Rough figures, taken from calculations and perturbed at random.

Note that the approximate r2SCAN (Ansatz, on VASP's structure, spin orbit: False) change in electron Schottky barrier height for sample 13 of Si0.5Ge0.5 contacted by amorphous Ti0.50(Si,Ge)0.50 with the Si atom at site 1 of plane 3 (adjacent to 1 Ge and 3 Si) replaced by Sn is about -0.1 eV.
For the P-on-Si substitution with 1 Ti, 2 Ge and 2 Si neighbours at the a-Ti0.62(Si,Ge)0.38-on-Si0.5Ge0.5 contact (layer 2, site 3, sample 2), approximate HSE06 + spin-orbit coupling gives the change in electron Schottky barrier height as -0.18 eV.
What does approximate HSE06 + spin-orbit coupling give for the change in electron Schottky barrier height of interstitial Sn in the amorphous film of an a-Ti0.50Si0.50/Si contact (site 2, 3 Ti and 6 Si neighbors, wide sample 7)? about 0.1 eV.
Note that the approximate HSE06 + spin-orbit coupling change in electron Schottky barrier height for the Se dopant in a void of the amorphous Ti0.50(Si,Ge)0.50 contact layer on Si0.5Ge0.5 (wide sample 3, site 1, coordinated by 2 Ti, 4 Ge and 3 Si) is about -0.08 eV.
The approximate HSE06 (VASP, unrelaxed) data give the change in electron Schottky barrier height for P for Si in the film (site 24, with 7 Ti and 2 Si as neighbours) at a contact of amorphous Ti0.50Si0.50 on Si, wide sample 6 as -0.1 eV.
At the approximate HSE06 + spin-orbit coupling level, the change in electron Schottky barrier height for B for Si in plane 3 (site 1, with 2 Ge and 2 Si as neighbours) at a contact of amorphous Ti0.50(Si,Ge)0.50 on Si0.5Ge0.5, sample 6 is 0.52 eV.
Next is the P-on-Si substitution with 2 Ti, 1 Ge and 3 Si neighbours at the a-Ti0.50(Si,Ge)0.50-on-Si0.5Ge0.5 contact (layer 1, site 1, sample 4), where approximate r2SCAN (VASP, relaxed) puts the change in electron Schottky barrier height at about 0.0 eV.
Result for Ga_Si in the film at the a-Ti0.50Si0.50/Si interface (sample 15, site 8, neighbors: 7 Ti, 2 Si), approximate r2SCAN (Ansatz, on VASP's structure, k points: 4) level, change in electron Schottky barrier height: -0.1 eV.
Result for P for Si in plane 3 (site 1, with 2 Ge and 2 Si as neighbours) at a contact of amorphous Ti0.50(Si,Ge)0.50 on Si0.5Ge0.5, sample 1, approximate r2SCAN (VASP, unrelaxed, k points: 4) level, change in electron Schottky barrier height: about -0.51 eV.
Question: For an amorphous Ti0.50Si0.50 contact on Si (wide sample 4) with Sb in place of the Si atom at site 1 in the film (adjacent to 2 Ti and 4 Si), what is the change in electron Schottky barrier height in approximate HSE06 + spin-orbit coupling? Answer: about 0.17 eV.
Next is the P impurity occupying Si site 1 in layer 3 of an amorphous Ti0.50(Si,Ge)0.50 contact to Si0.5Ge0.5 (1 Ge and 3 Si neighbors, wide sample 10), where approximate HSE06 + spin-orbit coupling puts the change in electron Schottky barrier height at -0.3 eV.
If approximate r2SCAN (VASP, unrelaxed) is used for the In dopant occupying Si site 2 in plane 1 of an amorphous Co0.50Si0.50 contact to Si (3 Co and 4 Si nearest neighbors, sample 1), the resulting change in electron Schottky barrier height is -0.1 eV.
For the change in electron Schottky barrier height for substitutional In on Si site 1 (2 Ti and 3 Si neighbours) in plane 1 of the a-Ti0.50Si0.50/Si contact (wide sample 1), the approximate r2SCAN (VASP, unrelaxed, spin orbit: False) value is 0.03 eV.
Applied to S for Si in the film (site 12, with 7 Ti as neighbours) at a contact of amorphous Ti0.50Si0.50 on Si, sample 13, approximate r2SCAN (VASP, relaxed, k points: 4) gives the change in electron Schottky barrier height as -0.01 eV.
For substitutional As on Ge site 3 of plane 2, with 1 Ge and 3 Si nearest neighbors, in sample 11 of an amorphous Ti0.50(Si,Ge)0.50 contact to Si0.5Ge0.5, the change in electron Schottky barrier height at the approximate r2SCAN (VASP, relaxed) level of theory is about -0.7 eV.
In this work, the change in electron Schottky barrier height for the indium impurity in a cavity of the amorphous Ti0.50(Si,Ge)0.50 overlayer at its contact with the Si0.5Ge0.5 substrate (site 3, neighbouring 4 Ti, 3 Ge and 3 Si, sample 17) at the approximate r2SCAN (VASP, relaxed) level is -0.12 eV.
